tetragonal Zr-Ti-Pd compound ZrTi₃Pd₂ [P4mm, tetragonal] by ML-HSE06 → predicted E_gap 0.00 eV
monoclinic Tm-Zn-Ru-Rh compound Tm₂Zn₂Ru₂Rh [P2₁/m, monoclinic] by ML-HSE06 (remark: 4f levels left out) → predicted E_gap 0.00 eV